Within ML-r²SCAN+U, trigonal RbNiRhF6 (P312, #149) is found to have an electron band mass of 19.3 m0.
monoclinic KPb2CeBr8 (P2/m, #10) was studied in ML-r²SCAN+U, where its electron band mass equals 29 m0.
orthorhombic CuMgUS4 (Imma, #74) was studied in ML-DFT (r2SCAN), where its electron band mass equals 4.4 m0.
Within ML-DFT (r2SCAN), monoclinic LiMgScS3 (P21/m, #11) is found to have an electron band mass of 0.68 m0.